Calculated results with some random noise added

Formula; Space group; System; Functional; Remark; Result
wurtzite AlN; -; complex of Li replacing an Al atom and substitutional Zn on the Al sublattice; approximate HSE06; -; ε(-2/-3) referenced to the valence band edge 2.47 eV
α-quartz SiO2; -; C on O's site next to interstitial Na; approximate HSE06; "C_O–Na_i(+3) may not be converged; the host may rearrange around C_O–Na_i(+3)"; binding energy (positive if they attract) (C_O(+2) + Na_i(+1) → C_O–Na_i(+3)) -1.47 eV
SnO; P4/nmm; interstitial Ta atom, q = +2, tetragonal, unpaired electrons: 1; approximate r2SCAN; "r2SCAN's barrier changed by +0.33 eV from the smaller supercell to the larger, so it may not be converged in the cell's size; In r2SCAN a form with the displaced host atom further from the guest, or the host further rearranged, lies up to 0.5 eV below the lowest compact form"; kinetic barrier to long-range diffusion (within the (0 0 1) plane) 2.19 eV
diamond cubic Si; Fd-3m; complex of Se replacing a Si atom and a Zn_Si substitution; approximate HSE06; -; location of ε(+1/0) above the valence band edge 0 eV
wurtzite GaN; P63mc; nearest-neighbour configuration of an extra F atom between lattice sites and Mg substituting for Ga; approximate HSE06; "Mg_Ga–F_i can rearrange into a lower defect; F_i can rearrange into a lower defect"; association energy for Mg_Ga(-1) + F_i(-1) → Mg_Ga–F_i(-2) 0.27 eV
α-Al2O3; R-3c; vacancy on the O sublattice in the first coordination shell of a single Mg atom replacing Al; approximate HSE06; -; energy lowering upon pairing, Mg_Al(-1) + v_O(+1) → Mg_Al–v_O(0) 0.84 eV
bixbyite In2O3; Ia-3; Zr-on-In substitution and one H atom in an interstitial position on neighbouring sites; approximate HSE06; -; E_B (neutral) -0.72 eV
CdTe; -; interstitial Li atom with charge +1, zinc-blende; approximate r2SCAN; -; energy barrier for diffusion (excluding formation) (in all three dimensions) 0.25 eV
HfZrO4; Pc; nearest-neighbor pair of a Si_Hf substitution and a La_Zr substitution, an ordered alloy; approximate HSE06; the host may rearrange around La_Zr–Si_Hf(+1); pair binding energy at total charge +1 0.81 eV
AlAs; F-43m; interstitial Mn diffusion, zinc-blende, charge +2, unpaired electrons: 5; approximate r2SCAN; -; kinetic barrier to long-range diffusion (in all three dimensions) 1.12 eV
HfSiO4; I41/amd; Sb in interstitial configuration in charge state +3, zircon-type; approximate HSE06; -; activation energy for migration (along [0 0 1]) 1.62 eV
ZnSe; F-43m; 0 state of Sn(i), zinc-blende; approximate r2SCAN; -; migration barrier (in all three dimensions) 0.19 eV
baddeleyite (ZrO2); -; nearest-neighbor pair of the O vacancy and substitutional C on the O sublattice; approximate HSE06; -; Fermi-level-dependent binding energy at mid-gap 0.44 eV
monoclinic HfO2; P21/c; complex of Nb substituting for Hf and substitutional Zr on the Hf sublattice; approximate HSE06; -; E_C − ε(+1/0) 1.83 eV
β-Si3N4; -; vacancy of Si next to interstitial O; approximate HSE06; "v_Si–O_i(+2) can rearrange into a lower defect; v_Si–O_i(0) can rearrange into a lower defect; v_Si–O_i can rearrange into a lower defect"; +2/0 thermodynamic level below the CBM 5.04 eV
LiTaO3; R3c; C migration by the vacancy mechanism, rhombohedral, on O's site, paired with a vacancy of O, charge 0; approximate r2SCAN; The lowest form's or the saddle's largest moves, in the smaller cell and then in HSE06, add up to over 0.8 Å, so HSE06's value is less sure; long-range migration barrier (within the (0 0 1) plane) 2.19 eV